Machine-learning estimates, not calculations

polar orthorhombic HfO2, Zr_Hf-H_i pair
functional: estimated HSE06
binding energy of the complex formed via Zr_Hf(0) + H_i(+1) → Zr_Hf–H_i(+1): -0.02 eV

HfSiO4 (I41/amd), nearest-neighbor pair of substitutional Mg on the Si sublattice and a Br_O substitution
functional: estimated HSE06
remark: shallow levels aren't counted
transition level below conduction band (+3/+1): 6.59 eV

bulk hexagonal BN, interstitially diffusing Nb with charge +2
functional: estimated HSE06
migration barrier: 0.73 eV

4H-SiC, H interstitial directly beside one Bi atom in place of a host C atom
functional: ML-HSE06
binding energy for Bi_C(+1) + H_i(-1) → Bi_C–H_i(0): 1.12 eV

ZnS (F-43m), Co migration by the interstitial mechanism, zinc-blende, charge 0
functional: estimated HSE06
kinetic barrier to long-range diffusion: 0.46 eV

α-Al2O3, Si_Al-Mn_i complex
functional: estimated HSE06
remark: shallow levels aren't counted
E(-1/-2) − E_VBM: 7.36 eV

α-quartz SiO2, nearest-neighbour pair of Be substituting for Si and the Ga_O substitutional defect
functional: ML-HSE06
pair binding energy at total charge -1: 3.86 eV

zinc-blende GaAs (F-43m), O occupying one As site and an extra Be atom between lattice sites on neighbouring sites
functional: surrogate HSE06
pair binding energy for a Fermi level at mid-gap: 1.32 eV

monoclinic ZrO2, 1NN complex of an interstitial Cl atom with Ge substituting for Zr
functional: ML-estimated HSE06
remark: shallow levels aren't counted
transition level above valence band (+2/+1): 0.51 eV

HfZrO4 (Pc), N_O-Ti_Zr pair, an ordered alloy
functional: estimated HSE06
remark: shallow levels aren't counted
ε(+5/+3) measured down from the conduction band edge: 4.37 eV

silicon, interstitial Fe atom directly beside a single Li interstitial
functional: ML-predicted HSE06
defect-pair binding energy for Fe_i(+1) + Li_i(+1) → Fe_i–Li_i(+2): -0.25 eV

wurtzite ZnO, Li on the Zn sublattice as a nearest neighbour of substitutional La on the Zn site
functional: ML-estimated HSE06
energy lowering upon pairing, La_Zn(+1) + Li_Zn(-1) → La_Zn–Li_Zn(0): 0.64 eV

cubic Sc2O3 (Ia-3), Li_Sc substitutional defect with one N atom in an interstitial position as its nearest neighbour
functional: ML-HSE06
binding energy for Li_Sc(-2) + N_i(-2) → Li_Sc–N_i(-4): -0.88 eV

beta-Si3N4, As on the Si sublattice paired with a single Be atom replacing Si at nearest-neighbour distance
functional: ML-HSE06
remark: shallow levels aren't counted
0/-1 level, VBM-referenced: 0.88 eV

SiGe, ordered as zinc blende (the real alloy is random), single Si vacancy next to a single Zn atom replacing Ge
functional: surrogate HSE06
fixed-charge binding energy for Zn_Ge(-2) + v_Si(-1) → Zn_Ge–v_Si(-3): 0.09 eV

cubic Y2O3 (Ia-3), Zr-on-Y substitution in the first coordination shell of Zn on the Y sublattice
functional: ML-HSE06
remark: shallow levels aren't counted
+1/0 ionization level above the VBM: 0.87 eV

wurtzite GaN, Ag_int in charge state +2
functional: ML-estimated r2SCAN
migration barrier: 0.81 eV

hexagonal La2O3 (P-3m1), interstitial H atom immediately neighbouring the S-on-O substitution
functional: ML-predicted HSE06
remark: shallow levels aren't counted
position of the +3/+1 level above the VBM: 1.83 eV

antiferrodistortive SrTiO3, boron in place of one titanium atom next to a vacancy on the titanium site
functional: surrogate HSE06
remark: shallow levels aren't counted
ε(0/-1) referenced to the valence band edge: 0.81 eV

c-In2O3, Ga-on-O substitution as a nearest neighbour of Ti at a site normally held by In
functional: surrogate HSE06
binding energy (positive if they attract) (Ga_O(+1) + Ti_In(+1) → Ga_O–Ti_In(+2)): 0.34 eV

cubic GaP, C substituting for P in the first coordination shell of a single Y atom replacing Ga
functional: estimated HSE06
binding energy of the -1 complex: 0.2 eV

YF3 (Pnma), Br migration by the interstitial mechanism, orthorhombic, charge -1
functional: ML-r2SCAN
long-range migration barrier: 0.79 eV

rutile SnO2 (P42/mnm), Li-on-Sn substitution directly beside S at a site normally held by O
functional: ML-predicted HSE06
binding energy when E_F lies at the conduction band's bottom: 0.85 eV

MgO (Fm-3m), complex of Be substituting for Mg and substitutional In on the Mg sublattice
functional: ML-HSE06
binding energy for all-neutral constituents: 0.51 eV

diamond, Cl_i-Cu_i pair
functional: estimated HSE06
remark: shallow levels aren't counted
E(+1/0) − E_VBM: 2.36 eV

rhombohedral LaAlO3, mobile interstitial Br in charge state -1
functional: ML-r2SCAN
energy barrier for diffusion (excluding formation): 1.12 eV

Si2N2O (Cmc21), interstitial H atom immediately neighbouring an extra K atom between lattice sites
functional: ML-HSE06
complex binding energy with E_F at the conduction band's bottom: -0.21 eV

β-Ga2O3, substitutional P on the O sublattice beside F on the O site
functional: estimated HSE06
binding energy of the complex formed via F_O(+1) + P_O(+3) → F_O–P_O(+4): -0.7 eV

diamond-cubic Ge, extra Ge atom between lattice sites directly beside P at a site normally held by Ge
functional: ML-estimated HSE06
remark: shallow levels aren't counted
transition level above valence band (+1/0): 0.61 eV

InGaZnO4 (P2/m), Se_O-Ti_Zn complex, an ordered alloy
functional: surrogate HSE06
remark: shallow levels aren't counted
E(+4/+2) − E_VBM: 0.33 eV